Estimates, from a fitted model

Columns: ML-estimated fundamental band gap [electronvolts]; ML-estimated Debye temperature Θ_D [K]; ML-estimated melting point [K]
Sn0.5V0.5O2 | 1.77 573 1800
Ga4SnTe7 | 1.23 184 970
K6CeGaSb4 | 0.92 172 1000
MnIn2PbSe5 | 1.38 172 1100
RbPrTe2 | 2.23 170 1500
BiSeBrO3 | 3.05 199 830
La10Te14O | 1.14 198 1700
magnesium germanium arsenide | 1.49 296 1100
InAgGeS4 | 2.58 221 1100
Ir6In32Se21 | 0.92 194 1200
CsYS2 | 3.89 268 1900
Na2CdGeO4 | 3.69 340 1400
BaTbCuSe4 | 1.35 210 1300
GdCuClO2 | 2.23 281 1500
CaAgSF | 2.84 311 1400
IrS0.78N1.17 | 1.66 460 1600
Mg0.38Mn0.62GeN2 | 2.71 565 1700
PtSO (Pbca, No. 61) | 1.15 251 1100
Lu0.58Ga0.42VO4 | 3.20 425 1600
Rb2NdLiBr6 | 5.22 150 910
Ta2Tl4O11 | 2.41 306 1500
Ag0.8Mn0.2I | 2.75 110 760
As2Pt2SeO9 | 2.72 259 940
CoWF6 | 2.37 263 890